Surrogate-model predictions

crystal & space group & system & functional & remark & result \\
\hline
α-quartz GeO2 & P3121 & V_Ge-Li_i complex & estimated HSE06 & shallow levels aren't counted & thermodynamic -1/-3 level above the valence band 3.57 eV \\
α-Al2O3 & - & Fe on Al's site next to Lu on Al's site & estimated HSE06 & shallow levels aren't counted & +1/0 ionization level above the VBM 1.24 eV \\
monoclinic HfO2 & P21/c & W on Hf's site next to interstitial Li & surrogate HSE06 & shallow levels aren't counted & -2/-3 level, VBM-referenced 5.55 eV \\
diamond cubic Si & Fd-3m & interstitial H next to interstitial vanadium (V, which isn't a vacancy) & surrogate HSE06 hybrid DFT & shallow levels aren't counted & transition level above valence band (+1/0) 0.65 eV \\
α-quartz SiO2 & - & complex of As substituting for O and Cu on the Si site & ML-estimated HSE06 & shallow levels aren't counted & transition level for -1/-2 relative to the VBM 5.32 eV \\
bixbyite In2O3 & - & As on O's site next to S on O's site & ML-predicted HSE06 & shallow levels aren't counted & thermodynamic +3/+1 level above the valence band 1.53 eV \\
2H-WSe2 & P63/mmc & Sr at a site normally held by W immediately neighbouring P at a site normally held by Se & surrogate HSE06 & shallow levels aren't counted & ε(-2/-3) − E_V 1.39 eV \\
rutile TiO2 & - & K substituting for Ti adjacent to the Ni interstitial & ML-HSE06 & shallow levels aren't counted & position of the +1/-1 level above the VBM 1.1 eV \\